* Mg5CdS6 [C2/m], N on S's site: ML-r²SCAN with HSE06 band edges (remark: further charges may be stable) (-1/0) level's depth below the conduction band minimum 2.73 eV
* AlN [P4₂/mnm], point defect Ti_Al: ML-HSE06 hybrid DFT (remark: further charges may be stable) (-1/0) level's depth below the conduction band minimum 0.22 eV
* AgGa2AsTe2 [I-4m2], N on Te's site: ML-HSE06 hybrid DFT (remark: further charges may be stable) (-1/0) level's depth below the conduction band minimum 0.70 eV
* NbYO₄ [C2/c], point defect Co_Nb: ML-r²SCAN with HSE06 band edges (remark: further charges may be stable) (-1/0) level's depth below the conduction band minimum 3.88 eV
* CaMgSn₂O₆ [R3̄], point defect V_O: ML-r²SCAN with HSE06 band edges (remark: further charges may be stable) (-1/0) level's depth below the conduction band minimum 0.04 eV
* Al₄BaO₇ [Pmn2₁], point defect C_O: ML-r²SCAN with HSE06 band edges (remark: further charges may be stable) (-1/0) level's depth below the conduction band minimum 2.94 eV
* InZnAsTe [R3m], point defect Mg_Te: ML-r²SCAN+rVV10 with HSE06 band edges (remark: further charges may be stable) (-1/0) level's depth below the conduction band minimum 0.17 eV
* MgAl2SiN4 [I-42m], Ge on Mg's site: ML-HSE06 hybrid DFT (remark: further charges may be stable) (-1/0) level's depth below the conduction band minimum 0.05 eV
* CdP₂ [Pna2₁], point defect C_P: ML-r²SCAN with HSE06 band edges (remark: further charges may be stable) (-1/0) level's depth below the conduction band minimum 1.57 eV
* Lu₂O₂Se [P3̄m1], point defect Se_O: ML-r²SCAN with HSE06 band edges (remark: further charges may be stable) (-1/0) level's depth below the conduction band minimum 0.01 eV
* SnMg₂SiAs₄ [I4̄], point defect Sc_Sn: ML-HSE06 hybrid DFT (remark: further charges may be stable) (-1/0) level's depth below the conduction band minimum 1.81 eV
* C₁₈H₆S₃ [P2₁], point defect Fe_H: ML-DD-RSH-CAM (remark: further charges may be stable) (-1/0) level's depth below the conduction band minimum 0.91 eV
* double perovskite UMgSr₂O₆, point defect Mn_U: ML-r²SCAN with HSE06 band edges (remark: further charges may be stable) (-1/0) level's depth below the conduction band minimum 2.81 eV
* BiAgSCl₂ [Cmcm], point defect F_S: ML-r²SCAN with HSE06 band edges (remark: further charges may be stable) (-1/0) level's depth below the conduction band minimum 0.36 eV
* ZnCu₂GeS₄ [I4̄], point defect B_Ge: ML-HSE06 hybrid DFT (remark: further charges may be stable) (-1/0) level's depth below the conduction band minimum 1.79 eV
* BiAgS₂ [R3̄m], point defect N_S: ML-r²SCAN with HSE06 band edges (remark: further charges may be stable) (-1/0) level's depth below the conduction band minimum 1.08 eV
* Cd₂Si₂AsP₃ [C2], point defect C_P: ML-r²SCAN with HSE06 band edges (remark: further charges may be stable) (-1/0) level's depth below the conduction band minimum 1.90 eV
* Al₂ZnTe₄ [I4̄], point defect Li_Zn: ML-HSE06 hybrid DFT (remark: further charges may be stable) (-1/0) level's depth below the conduction band minimum 2.36 eV
* SnZnSbAs [Cc], point defect N_Sb: ML-r²SCAN+rVV10 with HSE06 band edges (remark: further charges may be stable) (-1/0) level's depth below the conduction band minimum 0.03 eV
* LaOF [P4/nmm], point defect Eu_La: ML-r²SCAN with HSE06 band edges (remark: further charges may be stable) (-1/0) level's depth below the conduction band minimum 2.55 eV
* V₂S₂O₉ [P2₁/c], vanadium on the sulfur site: ML-HSE06 hybrid DFT (remark: further charges may be stable) (-1/0) level's depth below the conduction band minimum 1.31 eV
* MgSrSbF [P4/nmm], point defect S_F: ML-HSE06 hybrid DFT (remark: further charges may be stable) (-1/0) level's depth below the conduction band minimum 1.27 eV
* Zn₂Si₂AsP₃ [C2], point defect V_As: ML-r²SCAN with HSE06 band edges (remark: further charges may be stable) (-1/0) level's depth below the conduction band minimum 0.83 eV
* Mg2PbO4 [C2/m], Co on Pb's site: ML-r²SCAN with HSE06 band edges (remark: further charges may be stable) (-1/0) level's depth below the conduction band minimum 0.89 eV
* SnIn₂ZnP₄ [I4̄2m], point defect C_P: ML-HSE06 hybrid DFT (remark: further charges may be stable) (-1/0) level's depth below the conduction band minimum 1.44 eV
* Cu2ZnGeTeS3 [Cm], As on Te's site: ML-DD-RSH-CAM (remark: further charges may be stable) (-1/0) level's depth below the conduction band minimum 0.97 eV
* Cu2InAlTe4 [I-42m], As on Te's site: ML-DD-RSH-CAM (remark: further charges may be stable) (-1/0) level's depth below the conduction band minimum 1.19 eV
* AlGaO₃ [Pna2₁], point defect Cr_Ga: ML-HSE06 hybrid DFT (remark: further charges may be stable) (-1/0) level's depth below the conduction band minimum 0.92 eV
* Sn₂CdMgAs₄ [I4̄], point defect Ga_As: ML-r²SCAN+rVV10 with HSE06 band edges (remark: further charges may be stable) (-1/0) level's depth below the conduction band minimum 0.23 eV
* CdCu₂GeS₄ [Pmn2₁], point defect Ga_Ge: ML-r²SCAN with HSE06 band edges (remark: further charges may be stable) (-1/0) level's depth below the conduction band minimum 1.57 eV
* GaAs [F4̄3m], point defect Te_As: ML-r²SCAN+rVV10 with HSE06 band edges (remark: further charges may be stable) (-1/0) level's depth below the conduction band minimum 0.01 eV
* Cu2CdSiTe2Se2 [Fmm2], Li on Cd's site: ML-r²SCAN+rVV10 with HSE06 band edges (remark: further charges may be stable) (-1/0) level's depth below the conduction band minimum 1.12 eV